Rough figures, taken from calculations and perturbed at random.

For a system consisting of InGaSb$_2$(100) [zincblende (110)] grown on LaFeO$_3$(100), the approximate r²SCAN+rVV10 with HSE06 band edges valence band lineup (InGaSb$_2$ measured from LaFeO$_3$) is about 2.43 eV.
The value we adopt for the approximate HSE migration barrier in the (1 0 0) plane of Ag migration by the interstitial mechanism in HfO2 (P21/c, monoclinic, charge +2, unpaired electrons: 1) is about 2.78 eV.
The approximate r²SCAN prediction for the segregation energy from bulk Si of interstitial sodium at the interface of Si$_{0.75}$Ge$_{0.25}$ grown on (110)-oriented silicon (1.19×10¹⁴ per cm²) (remark: the alloy is an ordered stand-in) is -0.2 eV.
Checked the approximate HSE pairing energy (neutral defects, energy cost of separating the pair) for Mg on Ga's site next to N on O's site in β-Ga2O3 (C2/m) and got 0.99 eV.
Q: What is the approximate r²SCAN interfacial interstitial energy relative to the main interface site for F as an interstitial at the interface of Ge on Si(110) (1.59×10¹⁴ per cm²)? A: about 0.0 eV.
[approximate r²SCAN] The partition energy ΔE$_{part}$ (Si$_{0.5}$Ge$_{0.5}$ − Si) for Si$_{0.5}$Ge$_{0.5}$ on (001) Si with S substitution for either Ge or Si at the interface (1.69×10¹⁴ per cm²) (remark: the alloy is an ordered stand-in) is 0.02 eV.
With exchange and correlation described by approximate HSE, the interfacial interstitial energy relative to the main interface site for N substituting for Ge or Si at the interface between Si$_{0.5}$Ge$_{0.5}$ and the Ge(001) substrate (1.55×10¹⁴ per cm²) (remark: another sort of site lies lower; the alloy is an ordered stand-in) is about -0.99 eV.
System: a CuSe$_2$(101) contact on cubic GeTe(100) (remark: this method failed a lab check: a barrier's change between two metals on one substrate); functional: approximate r²SCAN+rVV10 with HSE06 band edges; Schottky barrier Φ$_n$: 0.66 eV.
